Estimates, from a fitted model

Each compound, then its ML-estimated static permittivity
SrGe₇N₁₀ = 12.7
Rb₆Co₂O₅ = 9.0
NaNbSiO5 = 26.5
Sc₂FeTe₄ = 23.3
Mn₃SnTeSe₄ = 18.7
NbS₂F = 26.5
MgTiTa₂O₈ = 27.5
SiTePbO₆ = 19.9
ScTaTiO6 = 39.5
AgSF₅ = 6.5
Y0.25La0.75O0.7H1.6 = 20.4
Li₅YC₄O₁₂ = 7.1
Ca₃Zn₅In₂O₁₁ = 11.4
SmSnSbO₆ = 12.9
Ba₂ZnIr₂O₇ = 18.7
SmCrTe₃ = 20.1
Na₂HgB₃H₉O₁₁ = 6.7
Co2O3 = 12.6
SrO₀.₉S₀.₁ = 13.7
CeZr₃CrO₉ = 27.1
LaGdO₃ = 28.3
CaGe₂(BO₄)₂ = 8.0
RbAs₃H₂O₉ = 7.5
CuMoO6Te = 14.5